Compound, Space group, Case, Theory, Remark, Transition level above valence band (+1/0) [eV]
Dy2OSe2, P21/c, Se vacancy, ML-HSE, further charges may be stable; 4f levels left out, 2.40
PtGeSe, Pca21, H interstitial, ML-DD-RSH-CAM, further charges may be stable, 0.75
Lu3Ga5O12 garnet, -, Sn atom occupying a Ga lattice site, ML-HSE, further charges may be stable, 4.93
Ga2Sn2Se5, Pna21, Sn antisite on the Se site, ML-HSE, further charges may be stable, 0.72